# Learned estimates of DFT results for materials that may not exist (not first-principles results)

F-43m AlSb(110) on Fm-3m BaSe(100) / ML-r2SCAN+rVV10 with HSE06 band edges / valence-band offset (AlSb minus BaSe): 1.36 eV
Fm-3m KCl(100) on P63/mmc GaSe(0001), fit 2 / ML-r2SCAN+rVV10 with HSE06 band edges / valence-band offset (KCl minus GaSe): -1.83 eV
Rb2Te(110) [Fm-3m]/Sb2Se3(100) [Pnma] junction / ML-r2SCAN+rVV10 with HSE06 band edges / valence-band offset (Rb2Te minus Sb2Se3): 0.17 eV
Si3N4(10-10) [P31c]/TiO2(110) [P4_2/mnm] junction / ML-r2SCAN+rVV10 with HSE06 band edges / valence-band offset (Si3N4 minus TiO2): 1.40 eV
FeF2(110) [P4_2/mnm]/CaMg2N2(0001) [P-3m1] junction / ML-r2SCAN+rVV10 with HSE06 band edges / valence-band offset (FeF2 minus CaMg2N2): -0.57 eV
SnS2(0001) [P-3m1]/Ca3PN(110) [Pm-3m] junction / ML-r2SCAN+rVV10 with HSE06 band edges / valence-band offset (SnS2 minus Ca3PN): -1.88 eV
F-43m BP(100) on P-3m1 SrMg2N2(0001) / ML-r2SCAN+rVV10 with HSE06 band edges / valence-band offset (BP minus SrMg2N2): 1.31 eV
P4/nmm PbClF(001) on I-42d CuGaSe2(110) / ML-r2SCAN+rVV10 with HSE06 band edges / valence-band offset (PbClF minus CuGaSe2): -2.75 eV